Task: estimate the ML-DFT (r2SCAN) result for Sr9Zn7Ga9Cu4 (Cm).
Answer: predicted electronic band gap 0.00 eV

Task: estimate the ML-DFT (r2SCAN) result for Ca2Pd12Si7 (P-6).
Answer: predicted electronic band gap 0.00 eV

Q: What does ML-DFT (r2SCAN) give for DyPtAl (Pnma) (remark: 4f levels left out)?
A: The predicted electronic band gap is 0.00 eV.

Q: What does ML-r2SCAN+rVV10 give for tetragonal Y-Ga-Ni-Ag compound Y6GaNi9Ag2 (#121)?
A: The predicted electronic band gap is 0.00 eV.